These notes report only estimates from a machine-learned model of what the named methods would give, not calculations or measurements. Some random noise has been added.

Result for beryllium at a site normally held by Si located at the Si (111)/TiCr2 (relaxed from COD 1525361) boundary (remark: an idealized interface), ML-predicted DFT (r2SCAN) level, dopant segregation energy (positive if the dopant prefers the semiconductor interior to every interface site): -1.7 eV.
We report the ML-predicted DFT (r2SCAN) bulk-to-interface segregation energy for interstitial carbon at the a-Al0.6Si0.4O1.7/Si (100) interface (remark: an idealized interface; a learned potential made the glass) as about -1.50 eV.
Turning to a single tantalum interstitial sitting between the Zr3Ga2 (relaxed from COD 1522710) film and the Si (100) surface (remark: an idealized interface), the ML-predicted DFT (r2SCAN) segregation energy per dopant atom amounts to about -1.8 eV.
Property: interstitial trapping energy (energy before capture minus energy after, neutral charge states throughout); system: the chlorine interstitial bound to the dopant-decorated vacancy Sn4V in diamond cubic Si; ML-predicted hybrid DFT (HSE06) value: 1.93 eV.
Within the ML-predicted r2SCAN+rVV10 approximation, the relaxed separation work (lower of the values for leaving the impurity on the film or on the substrate) for NiAl (110) deposited over 11.4 atoms of hydrogen per square nanometre on molybdenum disilicide-structured MoSi2 (001) (remark: this method has passed no lab check, and failed one on pairs that react) takes the value 1.6 J m⁻².
At the ML-predicted DFT (r2SCAN) level, the interface segregation energy (referenced to the dopant inside the semiconductor, negative if the best interface site attracts it) for a single palladium interstitial in the interfacial region of Hf5Si3 (Mn5Si3 type)/Si (111) (remark: an idealized interface) is -1.56 eV.
As for the Na-Ru pair (Na_Ge–Ru_i) in germanium (Ge), the binding energy (positive if they attract) (between neutral defects) with ML-predicted hybrid DFT (HSE06) comes out at 2.63 eV.
For the carbon interstitial attached to a single Al4V defect in diamond cubic elemental silicon (Fd-3m), ML-predicted hybrid DFT (HSE06) gives the attachment energy (one extra neutral interstitial joining a neutral cluster, positive if bound) as 4.95 eV.
For the association energy (energy released on pairing, with all species neutral) of substitutional fluorine on the Mo site as a nearest neighbour of a single cobalt atom replacing Te in single-layer MoTe2, ML-predicted hybrid DFT (HSE06) yields 3.3 eV.
For the Ca-Pt pair (Ca_Ge–Pt_Ge) in diamond-cubic germanium (Fd-3m, no. 227), the pairing energy (neutral pair from neutral constituents, isolated defects minus complex) at the ML-predicted hybrid DFT (HSE06) level of theory is 1.6 eV.
ML-predicted r2SCAN+rVV10 predicts the work of separation after relaxation for the Ni (111)/rutile-structured SnO2 (110) stack with 8.2e14 boron atoms per square centimetre between the layers (remark: this method failed a lab check: a work of adhesion's change between two substrates) to be 3.1 J m⁻².
The ML-predicted DFT (r2SCAN) prediction for the separation energy per unit area (after relaxation, impurity kept on the side that minimizes the energy) of Pb-terminated tetragonal perovskite-structured PbTiO3 (100) covered first with 11.0 carbon atoms per square nanometre and then with Pb (111) (remark: not checked against measurements) is 0.1 J m⁻².
According to ML-predicted r2SCAN+rVV10, the relaxed adhesion energy (work per area to split the interface, minimized over which surface keeps the impurity) for the Ta (110)/molybdenum disilicide-structured WSi2 (101) stack with 4.3 atoms/nm² of chlorine between the layers (remark: this method has passed no lab check, and failed one on pairs that react) equals 1.2 J m⁻².
The table lists the ML-predicted hybrid DFT (HSE06) binding energy (neutral pair from neutral constituents, energy released on pairing) for a defect pair of substitutional selenium on the arsenic site and substitutional lanthanum on the gallium site in zincblende GaAs as about 1.3 eV.
Estimated relaxed work of adhesion for Sr (111) bonded to TiAl-terminated antiperovskite-structured Ti3AlC (001) with 10.8 atoms/nm² of chlorine in between (remark: this method has passed no lab check, and failed one on pairs that react) (ML-predicted r2SCAN+rVV10): 1.0 J m⁻².
With the ML-predicted r2SCAN+rVV10 functional, the film-substrate work of separation (including relaxation, with the impurity remaining on the surface where it is more stable) for an overlayer of Rh (001) on δ-MoN-structured MoN (10-11) with magnesium at 2.3 atoms per nm² at the buried interface (remark: this method has passed no lab check, and failed one on pairs that react) works out to 3.9 J m⁻².
For reference, the ML-predicted DFT (r2SCAN) segregation energy (minimum dopant energy over interface sites minus its energy within the semiconductor) for beryllium at a site normally held by Ge in the interfacial region of PdCu (relaxed from COD 9008813)/Ge (100) (remark: an idealized interface) is -0.8 eV.
